SrSn(BO3)2 (space group No. 148), B vacancy / ML-r2SCAN with HSE06 band edges (remark: further charges may be stable) / charge-state transition level (1−/0) referenced to the VBM: 2.9 eV
NiSb/F-terminated diamond(111) / ML-r²SCAN / interfacial energy: -4.7 J m-2
TaCu3(210) surface (space group No. 221) / ML-r²SCAN / adsorption energy E_ads of H at the r2SCAN level: -0.8 eV
glassy Si0.51Mg0.34La0.15O1.585 / an ML model of a learned potential / volumetric mass density: 3.3 g/cm³
Rb2P2Se6 (space group No. 71) / ML-r2SCAN and r2SCAN+rVV10 / static dielectric constant: 8
Zr5Al3C(0001) (P63/mcm)/NiSi2(111) (Fm-3m) / ML-r2SCAN+rVV10 (remark: this method failed a lab check) / work of separation per unit area: 3.1 J m-2
monolayer MoS2 on NiSi2(111) / ML-r2SCAN+rVV10 with HSE06 band edges (remark: this method failed a lab check) / n-type SBH: 0.5 eV
TiSnO4 (space group No. 8), interstitial H atom, in the growth environment that most promotes this defect / ML-r2SCAN with HSE06 band edges (remark: further charges may be stable) / formation energy for EF in the middle of the band gap: -0.3 eV